Estimates for ideal, clean interfaces

formula	method	remark	result
Cs$_{2}$Se$_{3}$(010) grown on AlAs(100)	ML-estimated r²SCAN+rVV10	-	work per unit area to separate the interface into two free surfaces 0.69 J m⁻²
Fm-3m Li2O(111) on P63/mmc LiO(0001)	ML-estimated r²SCAN+rVV10	-	work per unit area to separate the interface into two free surfaces 1.38 J m⁻²
P63/mmc MnAs(10-11) on Fm-3m Pb(100)	ML-estimated r²SCAN+rVV10	-	work per unit area to separate the interface into two free surfaces 1.2 J m⁻²
P4132 Mo3Al2C(100) on Fm-3m Ir(111)	ML-estimated r²SCAN+rVV10	-	work per unit area to separate the interface into two free surfaces 4.77 J m⁻²
LuMg(100) grown on ScGe(111)	ML-estimated r²SCAN+rVV10	-	work per unit area to separate the interface into two free surfaces 2.09 J m⁻²
I4/mmm OsAl2(001) on C2/m MnPS3(001)	ML-estimated r²SCAN+rVV10	-	work per unit area to separate the interface into two free surfaces 0.95 J m⁻²
P6/mmm YCu5(10-10) on I4/mmm NbGa3(112)	ML-estimated r²SCAN+rVV10	-	work per unit area to separate the interface into two free surfaces 2.77 J m⁻²
P42/mnm MoO2(100) on P42/nmc ZrO2(100)	ML-estimated r²SCAN+rVV10	this method failed a lab check: work of separation	work per unit area to separate the interface into two free surfaces 1.17 J m⁻²
Be(0001) grown on Li$_{3}$Sb(111)	ML-estimated r²SCAN+rVV10	this method failed a lab check: work of separation	work per unit area to separate the interface into two free surfaces 1.05 J m⁻²
Ti$_{2}$AlC(0001) grown on InNbO$_{4}$(010)	ML-estimated r²SCAN+rVV10	this method failed a lab check: work of separation	work per unit area to separate the interface into two free surfaces 3.89 J m⁻²
I4/mcm Mo5Si3(100) on Im-3m Ta(110)	ML-estimated r²SCAN+rVV10	-	work per unit area to separate the interface into two free surfaces 5.09 J m⁻²
Co$_{2}$FeGa(100) grown on Nb$_{2}$C(011)	ML-estimated r²SCAN+rVV10	-	work per unit area to separate the interface into two free surfaces 3.77 J m⁻²
P4/nmm Ta2Se(001) on I4/mmm La2BiO2(103)	ML-estimated r²SCAN+rVV10	-	work per unit area to separate the interface into two free surfaces 0.65 J m⁻²
Fd-3m Fe3O4(110) on Fm-3m Cs2ZrCl6(110)	ML-estimated r²SCAN+rVV10	this method failed a lab check: work of separation	work per unit area to separate the interface into two free surfaces 0.45 J m⁻²
BaH$_{2}$(100) grown on La$_{2}$O$_{2}$S(01$\bar{1}$1)	ML-estimated r²SCAN+rVV10	-	work per unit area to separate the interface into two free surfaces 0.97 J m⁻²
Pm-3m HoRh(111) on Pm-3m NbIr3(111)	ML-estimated r²SCAN+rVV10	-	work per unit area to separate the interface into two free surfaces 3.97 J m⁻²
Al(111) in contact with TaN-terminated TaN(11$\bar{2}$1) (ε-TaN structure)	ML-estimated r²SCAN+rVV10	this method has passed no lab check, and failed one on pairs that react	reversible work per unit area to separate the interface into two free surfaces 2.5 J m⁻²
Lu(10$\bar{1}$0) grown on t-ZrO$_{2}$(100)	ML-estimated r²SCAN+rVV10	this method failed a lab check: work of separation	work per unit area to separate the interface into two free surfaces 2.81 J m⁻²
Y$_{4}$C$_{5}$(110) grown on Ag$_{3}$PS$_{4}$(010)	ML-estimated r²SCAN+rVV10	this method failed a lab check: work of separation	work per unit area to separate the interface into two free surfaces 1.69 J m⁻²
Ag(001) on TaN-ended TaN(10−11) (tungsten carbide structure)	ML-estimated r²SCAN+rVV10	this method has passed no lab check, and failed one on pairs that react	reversible work per unit area to separate the interface into two free surfaces 2.03 J m⁻²
Au(100) grown on LiTa$_{3}$O$_{8}$(110)	ML-estimated r²SCAN+rVV10	this method failed a lab check: work of separation	work per unit area to separate the interface into two free surfaces 0.42 J m⁻²
hexagonal C(0001) grown on ZnTe(111)B	ML-estimated r²SCAN+rVV10	this method failed a lab check: work of separation	work per unit area to separate the interface into two free surfaces 0.2 J m⁻²
P63/mmc Zr(0001) on F-43m InP(111)B	ML-estimated r²SCAN+rVV10	this method failed a lab check: work of separation	work per unit area to separate the interface into two free surfaces 3.3 J m⁻²
TiS$_{2}$(0001) grown on Ba$_{3}$As$_{2}$O$_{8}$(0001)	ML-estimated r²SCAN+rVV10	-	work per unit area to separate the interface into two free surfaces 0.32 J m⁻²
Pm-3m TmTl(110) on R-3m RbLaS2(10-14)	ML-estimated r²SCAN+rVV10	this method failed a lab check: work of separation	work per unit area to separate the interface into two free surfaces 0.85 J m⁻²
Pm-3m NiAl(110) on I-42m Cu2HgSiTe4(001)	ML-estimated r²SCAN+rVV10	this method failed a lab check: work of separation	work per unit area to separate the interface into two free surfaces 0.95 J m⁻²
I4/mmm Cs2HgO2(101) on F-43m AlSb(111)B	ML-estimated r²SCAN+rVV10	-	work per unit area to separate the interface into two free surfaces 1.24 J m⁻²
YZn(100) grown on LaSn$_{3}$(100)	ML-estimated r²SCAN+rVV10	-	work per unit area to separate the interface into two free surfaces 2.56 J m⁻²
CaMg$_{2}$Sb$_{2}$(0001) grown on BaCu$_{2}$S$_{2}$(001)	ML-estimated r²SCAN+rVV10	-	work per unit area to separate the interface into two free surfaces 1.3 J m⁻²
Tl(0001) in contact with Ca-terminated CaSnO$_{3}$(010) (orthorhombic perovskite structure)	ML-estimated r²SCAN+rVV10	this method failed a lab check: a work of adhesion's change between two substrates	reversible work per unit area to separate the interface into two free surfaces 0.57 J m⁻²
Lu$_{2}$WO$_{6}$(101) grown on YTaO$_{4}$(001)	ML-estimated r²SCAN+rVV10	-	work per unit area to separate the interface into two free surfaces 2.33 J m⁻²
Pd$_{3}$Sn(110) grown on Ni$_{3}$Se$_{2}$(10$\bar{1}$1)	ML-estimated r²SCAN+rVV10	-	work per unit area to separate the interface into two free surfaces 1.94 J m⁻²